According to ML-r2SCAN meta-GGA, Rh₃Hf₂Sc (P4/mmm, no. 123) has a Debye temp. of 218 K.
According to ML-r2SCAN meta-GGA, W₃MoNb₁₀Mn₂Ta₈ (P6̄m2, no. 187) has a Debye temp. of 282 K.
At the ML-r2SCAN meta-GGA level, Au₃Pd₂CuAl₃La₂ (I4̄m2, no. 119) shows a Debye temp. of 189 K.
At the ML-r2SCAN meta-GGA level, CuIr₆Hf₅ (Immm, no. 71) shows a Debye temp. of 284 K.
According to ML-r2SCAN meta-GGA, InGeAs₂Pd₈Au₄ (R3̄m, no. 166) has a Debye temp. of 187 K.
According to ML-r2SCAN meta-GGA, Mn₂LiSc₃ (P4/mmm, no. 123) has a Debye temp. of 361 K.
At the ML-r2SCAN+rVV10 level, TiScTe₈As₆ (R3̄m, no. 166) shows a Debye temp. of 208 K.
At the ML-r2SCAN meta-GGA level, Co₄SiC₂P (P6̄m2, no. 187) shows a Debye temp. of 658 K.
At the ML-r2SCAN meta-GGA level, AlPt₂Au₂ (Immm, no. 71) shows a Debye temp. of 206 K.
According to ML-r2SCAN meta-GGA, PdIrNiFe (Pmmm, no. 47) has a Debye temp. of 396 K.
At the ML-r2SCAN meta-GGA level, GaCa₅Ge₃ (P3m1, no. 156) shows a Debye temp. of 312 K.
According to ML-r2SCAN meta-GGA, Ca₅F₈ (Pm, no. 6) has a Debye temp. of 437 K.
According to ML-r2SCAN+rVV10, GeS₂ (P2₁/c, no. 14) has a Debye temp. of 210 K.
At the ML-r2SCAN+rVV10 level, CuPd₃Te₈ (C2/m, no. 12) shows a Debye temp. of 212 K.
At the ML-r2SCAN meta-GGA level, Ir₂Pd₃La₈ (C2/m, no. 12) shows a Debye temp. of 146 K.
According to ML-r2SCAN meta-GGA, CuIn₂Hf (I4/mmm, no. 139) has a Debye temp. of 274 K.